Surrogate-model predictions

ML-predicted HSE06 predicts that Be at a site normally held by Hf and a single Sr atom replacing Hf side by side in HfO2 (space group Pca21) has an energy lowering upon pairing, Be_Hf(0) + Sr_Hf(-2) → Be_Hf–Sr_Hf(-2) of 1.69 eV.